Estimates, from a fitted model

# ML-estimated bandgap [electron volts]; ML-estimated volume per atom [Å³]
Sc0.01Al0.99N 6.15, 10.5
AgY0.4Pr0.6S2 2.05, 22
Sc1.23Yb0.77Si2O7 4.13, 11.9
MnF0.6Cl1.4 6.19, 20
Ga1.7In0.3GeTe3 0.88, 30
Er1 La1 O8 P2 8.02, 12.4
As0.2P0.8 (#64) 0.19, 19.9
Na2B4S7 3.06, 19.7